These calculated values have been blurred a little, so none is exact

Task: estimate the approximate HSE06 result for the (Mg$_{\mathrm{Hf}}$–Mg$_{\mathrm{Hf}}$) defect complex in HZO (HfZrO$_{4}$) [Pc, no. 7] (an ordered alloy) (remark: the host may rearrange around Mg_Hf–Mg_Hf(0); the host may rearrange around Mg_Hf(+1); a lower state of Mg_Hf(+1) may be missing).
Answer: pairing energy (energy cost of separating the pair) for Fermi level at the host's own trapped hole's level 1.12 eV

Task: estimate the approximate HSE06 result for Zn on Si's site next to interstitial C in diamond cubic Si [Fd-3m] (remark: Zn_Si–C_i can rearrange into a lower defect).
Answer: pairing energy (energy cost of separating the pair) for Zn$_{\mathrm{Si}}^{-}$ + C$_{\mathrm{i}}^{0}$ -> (Zn$_{\mathrm{Si}}$-C$_{\mathrm{i}}$)$^{-}$ 1.49 eV

Task: estimate the approximate HSE06 result for the (V$_{\mathrm{C}}$–P$_{\mathrm{C}}$) defect complex in 4H-silicon carbide.
Answer: pairing energy (energy cost of separating the pair) for P$_{\mathrm{C}}^{+}$ + V$_{\mathrm{C}}^{2-}$ -> (P$_{\mathrm{C}}$-V$_{\mathrm{C}}$)$^{-}$ 2.13 eV

Q: What does approximate HSE06 give for the (H$_{\mathrm{i}}$–Si$_{\mathrm{N}}$) defect complex in β-silicon nitride?
A: The pairing energy (energy cost of separating the pair) for Si$_{\mathrm{N}}^{-}$ + H$_{\mathrm{i}}^{-}$ -> (Si$_{\mathrm{N}}$-H$_{\mathrm{i}}$)$^{2-}$ is 0.22 eV.